Within ML-r2SCAN meta-GGA, a (10-11)-oriented surface of ZrTi₂O₆ (space group #162) is found to have a VBM depth below vacuum of 7.49 eV.
Th₅Co₉Pt₆ (space group #225) was studied in ML-r2SCAN meta-GGA, where its formation energy per atom equals -0.51 eV per atom.
The (101) surface of Rb5Ca2V2O9 (space group P1) was studied in ML-r2SCAN+rVV10, where its surface formation energy equals 0.48 J/m2.
KLi₂Al₃Sb₂Te₂Br₂ (space group #156) was studied in ML-r2SCAN+rVV10, where its estimated band gap Eg equals 1.55 eV.
Within ML-r2SCAN meta-GGA, Ca₁₆FeSi₇O₃₂ (space group #1) is found to have a r2SCAN-calculated ε_inf of 3.30.
Within ML-r2SCAN+rVV10, LuAuTe₂ (space group #156) (remark: without LO-TO splitting) is found to have a top zone-centre optical mode of 154 cm-1.
Within ML-r2SCAN with HSE06 band edges, the V₃Si/3C-SiC (110) contact (remark: this method failed a lab check) is found to have a φBn of 0.34 eV.
Within ML-HSE06 hybrid DFT, the (10-11) surface of MnSiO3 (space group R-3) (from the bulk band edges) is found to have a VBM depth below vacuum of 7.23 eV.